{"compound": "Mn₂Si₂O₈Se", "space_group": "#19", "system": "point defect V(O)×, O-rich limit", "method": "ML-r2SCAN+U", "formation energy [eV]": 2.75}
{"compound": "BiSe₂", "space_group": "#12", "system": "point defect V(Se)×, Se-rich limit", "method": "ML-HSE06+D3", "formation energy [eV]": 0.70}
{"compound": "PtRbN", "space_group": "#131", "system": "point defect V(N)×, N-rich limit", "method": "ML-r2SCAN", "formation energy [eV]": 2.92}
{"compound": "C₁₂H₁₇NS", "space_group": "#4", "system": "point defect V(N)×, N-rich limit", "method": "ML-r2SCAN+D4", "formation energy [eV]": 1.88}
{"compound": "Al₂BaSiS₆", "space_group": "#1", "system": "point defect V(S)×, S-rich limit", "method": "ML-r2SCAN", "formation energy [eV]": 2.83}
{"compound": "Sm3Si6N11", "space_group": "P4bm", "system": "neutral N vacancy, N-rich", "method": "ML-r2SCAN", "formation energy [eV]": 4.60}
{"compound": "Sn₃K₂I₈", "space_group": "#12", "system": "point defect V(Sn)×, Sn-rich limit", "method": "ML-r2SCAN+rVV10", "formation energy [eV]": 1.79}
{"compound": "SnNi₅La", "space_group": "#194", "system": "point defect V(La)×, La-rich limit", "method": "ML-r2SCAN", "formation energy [eV]": 3.50}
{"compound": "Sr3Si2O7", "space_group": "P21/c", "system": "neutral O vacancy, O-rich", "method": "ML-r2SCAN", "formation energy [eV]": 5.90}
{"compound": "AlCa₃As₃", "space_group": "#14", "system": "point defect V(As)×, As-rich limit", "method": "ML-r2SCAN", "formation energy [eV]": 3.66}
{"compound": "Ga₂AcN₃", "space_group": "#12", "system": "point defect V(N)×, N-rich limit", "method": "ML-r2SCAN", "formation energy [eV]": 2.04}
{"compound": "Ga₁₃Zn₃", "space_group": "#8", "system": "point defect V(Zn)×, Zn-rich limit", "method": "ML-r2SCAN", "formation energy [eV]": -0.05}
{"compound": "BiSbSe₃S", "space_group": "#8", "system": "point defect V(S)×, S-rich limit", "method": "ML-r2SCAN+rVV10", "formation energy [eV]": 1.54}
{"compound": "RuGa₂Ba₄Fr₄O₁₁", "space_group": "#15", "system": "point defect V(Ba)×, Ba-rich limit", "method": "ML-r2SCAN", "formation energy [eV]": 4.64}
{"compound": "TiNi₂O₄", "space_group": "#95", "system": "point defect V(O)×, O-rich limit", "method": "ML-r2SCAN", "formation energy [eV]": 4.62}
{"compound": "Al₃Ti₄Tm₄C₅", "space_group": "#88", "system": "point defect V(Al)×, Al-rich limit", "method": "ML-r2SCAN", "formation energy [eV]": 2.08}
{"compound": "Nb₄GdB₂", "space_group": "#58", "system": "point defect V(Gd)×, Gd-rich limit", "method": "ML-r2SCAN", "formation energy [eV]": 3.51}
{"compound": "Co₃Cu₉B₈O₂₄", "space_group": "#1", "system": "point defect V(O)×, O-rich limit", "method": "ML-r2SCAN+U", "formation energy [eV]": 2.63}
{"compound": "Ru4AlGe3", "space_group": "P4/mmm", "system": "neutral Al vacancy, Al-rich", "method": "ML-r2SCAN", "formation energy [eV]": 2.44}
{"compound": "Y₅Sm₃O₁₂", "space_group": "#230", "system": "point defect V(Y)×, Y-rich limit", "method": "ML-r2SCAN", "formation energy [eV]": 13.12}
{"compound": "NbSe₂", "space_group": "#164", "system": "point defect V(Nb)×, Nb-rich limit", "method": "ML-r2SCAN+rVV10", "formation energy [eV]": 3.19}
{"compound": "Te₃Se₄", "space_group": "#227", "system": "point defect V(Se)×, Se-rich limit", "method": "ML-r2SCAN", "formation energy [eV]": 0.32}
{"compound": "IrNi₁₅Sr₁₆O₄₈", "space_group": "#2", "system": "point defect V(O)×, O-rich limit", "method": "ML-r2SCAN+U", "formation energy [eV]": 0.40}
{"compound": "RhCoBaAs₂", "space_group": "#129", "system": "point defect V(Ba)×, Ba-rich limit", "method": "ML-r2SCAN", "formation energy [eV]": 3.44}
{"compound": "Cd2Lu2O5", "space_group": "P-1", "system": "neutral O vacancy, O-rich", "method": "ML-r2SCAN", "formation energy [eV]": 3.82}
{"compound": "Cd2TeS", "space_group": "R3m", "system": "neutral Te vacancy, Te-rich", "method": "ML-r2SCAN", "formation energy [eV]": 1.84}
{"compound": "TeSe₂", "space_group": "#5", "system": "point defect V(Se)×, Se-rich limit", "method": "ML-r2SCAN+rVV10", "formation energy [eV]": 1.01}
{"compound": "La15Ag2Si2Sb", "space_group": "R-3m", "system": "neutral La vacancy, La-rich", "method": "ML-r2SCAN+rVV10", "formation energy [eV]": 0.94}
{"compound": "Sc₄₂In₇BiSb₁₄Pd₇", "space_group": "#139", "system": "point defect V(Sb)×, Sb-rich limit", "method": "ML-r2SCAN", "formation energy [eV]": 4.17}
{"compound": "Fe₄VHf", "space_group": "#216", "system": "point defect Vac(Hf)×, Hf-rich limit", "method": "ML-r2SCAN", "formation energy [eV]": 3.74}
{"compound": "Ag₄MgBa", "space_group": "#65", "system": "point defect V(Mg)×, Mg-rich limit", "method": "ML-r2SCAN", "formation energy [eV]": 1.11}
{"compound": "In₂Ag₂Se₃O", "space_group": "#5", "system": "point defect V(Ag)×, Ag-rich limit", "method": "ML-r2SCAN+rVV10", "formation energy [eV]": 0.66}